Estimates, from a fitted model

ML-estimated lattice constant a [Angstrom]:
Nd3InFeO7 (P63, no. 173): 8.72
Zn0.7Cd0.3O (P63mc, no. 186): 3.307
NdB12Ru4 (Im-3): 6.91
TbHgPd (P-62m): 7.34
Er0.67Y0.33Co10Mo2 (I4/mmm): 7.20
ZrBiTe (P4/nmm, no. 129): 4.222
Zn2SbAs (F-43m): 7.07
RhAu7 (Fm-3m, no. 225): 7.23
NaOs2O6 (Fd-3m, no. 227): 9.88
Sc0.06Ti0.94Br (Fm-3m): 8.72
Al5Sr (P6/mmm, no. 191): 5.165
F18Mn6PbRb (P-31c): 8.82
KNaO (P4/nmm, no. 129): 4.333
KEuAs (P63/mmc, no. 194): 5.157
Fe0.3Cu0.7Cr2S4 (F-43m, no. 216): 9.66
Cr2ZnC (P63/mmc, no. 194): 2.895
PbCdF6 (R-3, no. 148): 5.402
BaAlFeO4 (P6322): 5.475
LiSbSO (R-3m, no. 166): 5.291
GaRbAg2F6 (Fm-3m, no. 225): 8.01
Li3AlO3 (P-3c1): 6.95
DyTlGe (P-62m): 6.169
Ni22Cr (Fd-3m): 5.517
Ca3SiH12W2O17 (P63/mmc, no. 194): 7.93
BaRu0.06Fe0.94O3 (P63/mmc, no. 194): 4.762
Mn3Ba2O9 (I23, no. 197): 7.78
ZrV4 (I4/m, no. 87): 7.11
FeScCO (R-3m, no. 166): 3.317
PdBr (P63/mmc): 4.439
SrPt2Pb (Fm-3m): 5.632
Sm2Te2S (P-3m1, no. 164): 4.897
Ni3BaCs4F12 (R-3m, no. 166): 5.724